Machine-learning estimates, not calculations

| Crystal | Space group | Case | Functional | Remark | Result |
|---|---|---|---|---|---|
| 4H-SiC | - | Be on Si's site next to Ti on C's site | ML-predicted HSE06 | shallow levels aren't counted | (0/-1) level measured from the valence band maximum 1.73 eV |
| HfO2 | Pca21 | La_Hf-W_Hf complex | ML-HSE06 | - | Fermi-level-dependent binding energy at mid-gap 0.56 eV |
| α-quartz SiO2 | P3221 | oxygen atom occupying a silicon site next to phosphorus replacing a silicon atom | surrogate HSE06 | shallow levels aren't counted | CBM-referenced depth of ε(0/-1) 3.53 eV |
| α-Al2O3 | - | nearest-neighbor pair of W at an Al site and Fe at an Al site | ML-HSE06 | - | neutral complex dissociation energy 1.85 eV |